According to ML-r2SCAN+rVV10, monolayer ZrS2 on HfTe2 has an energy per unit area to separate the interface into unrelaxed slabs of 0.23 J/m2.

According to ML-HSE06, non-crystalline Sn9Ge22S69 (remark: a learned potential made the glass) has a predicted E_g (without band tails) of 2.77 eV.

According to ML-r2SCAN+rVV10 with HSE06 band edges, the Al(111)/scheelite-type PbWO₄(101) interface has a Schottky barrier to the conduction band of 1.34 eV.

According to ML-r²SCAN, the (101) surface of Bi2Cu2ScO4S2 in I4/mmm has a work function Φ of 4.84 eV.

According to ML-r2SCAN+rVV10 with HSE06 band edges, a CoPt(101)/BaMgF₄(010) stack (remark: this method failed a lab check) has a Schottky barrier to the conduction band of 3.31 eV.

At the ML-r²SCAN level, a neutral calcium-site vacancy in CaCu₅Ga₂ in Immm (Ca-rich growth conditions) shows an energy of formation of 2.99 eV.

At the ML-r2SCAN+rVV10 level, Rb₂TcI₄Cl₂ in C2/m shows a m_e* of 4.7 m₀.

According to ML-r²SCAN, a single indium impurity atom in Re in P6₃/mmc has an enthalpy of dissolution of the solute from its elemental form of 1.60 eV.

At the ML-r²SCAN level, the (132) surface of Tl3ScO3 in C2/m shows a surface energy γ of 0.20 J/m2.

At the ML model of the study of adsorption in HSE06 (starting from r2SCAN's structures) level, the (103) surface plane of YRh₄ZnAl₂ in P4/mmm shows an E_ads of HCOO (HSE06) of -2.64 eV.

According to ML-r2SCAN+U, ZnCuIrO₆ in P-31c has a bulk modulus B_0 of 143 GPa.

According to ML-PBE0, Ti₂Al₃Sn₂Bi₃O₁₅ in C2 has an optical dielectric constant of 4.70.

According to ML-r2SCAN+rVV10, averaged at 300 K, CaZr₄N₆ in Cmcm has a mean hole effective mass m_h* of 1.37 m₀.

According to ML-r²SCAN, InGaPt₄Rh₂ in P4/mmm has a predicted band gap of 0.00 eV.

At the ML-r²SCAN level, Mg4BeS5 in P21 (temperature: 300) shows an isotopically pure average lattice thermal conductivity at 300 K (r2SCAN, BTE) of 14.9 W/(m·K).

According to ML-r2SCAN+rVV10, CdSb₃Te₆As₃ in R3m has a modulus of rigidity of 21.3 GPa.

At the ML-r2SCAN with HSE06 band edges level, B vacancy in B3GaO6 in Cmc21 (remark: further charges may be stable) shows a (0/-) charge transition level above the VBM of 1.96 eV.

According to ML-PBEsol, La2Al8Co5GeB4 in Fmmm has an electrical resistivity at 300 K of 42.6 uOhm cm.

According to ML-r²SCAN, Al/Sc site exchange in La₄Sc₆Al₂₀C₂₅ in Pmm2 (charge: 0) has an energy cost of swapping two nearby atoms of 1.74 eV.

At the ML-r2SCAN+rVV10 with HSE06 band edges level, P63mc AlN(11-20) on Fm-3m ZrO2(111) shows a VBO (AlN relative to ZrO₂) of 0.89 eV.

At the ML-HSE06 level, the (110) surface plane of chalcopyrite CaGeN₂ (from the bulk band edges) shows an E_vac − E_VBM of 4.90 eV.

At the ML-r²SCAN level, amorphous Si₀.₅₆Hf₀.₃₃As₀.₁₁ (remark: a learned potential made the glass) shows a static dielectric constant of 17.5.

According to ML-HSE06, Ga₂BCrO₆ in R3 has an optical dielectric constant of 4.01.

At the ML-r²SCAN level, Sr₃WTe₅ in P2/m shows a predicted band gap of 0.00 eV.

According to ML-r²SCAN, a neutral iodine-site vacancy in VO₂(IO₃) in Cc (I-rich growth conditions) has an energy of formation of 4.59 eV.

According to ML-r2SCAN+rVV10, CsAu(110) on Ca₂Nb₂O₇(110) (remark: this method failed a lab check) has a work of separation of 0.60 J/m2.

According to ML-HSE06, C16H13IN2O in P-1 has a predicted band gap of 3.33 eV.

At the ML model of the study of adsorption in HSE06 (starting from r2SCAN's structures) level, the (001) surface of Mg4Zr4W2Mo6In2P9 in C2/m shows a hybrid-DFT (HSE06) adsorption energy for *C of 3.73 eV.

According to ML-r2SCAN+rVV10, the TaIrTe₄ bilayer (remark: this method failed a lab check) has a work of separation of 0.353 J/m2.

According to ML-r²SCAN, Ca₄MgZnGa₂ in C2/m has an average linear thermal expansion coefficient at 300 K of 19.3 ppm/K.

According to ML-r²SCAN, CoAl/Ga₂AsSb(110) has an interfacial energy of 1.34 J/m2.

At the ML-r2SCAN+rVV10 level, the (10-2) surface plane of C₉H₁₀N₂O₄S in P2₁ shows a surface energy γ of 0.14 J/m2.